PbHf₃O₄F₆ (space group Fm3̄m) was studied in ML-r2SCAN, where its ε(0) equals 22.5.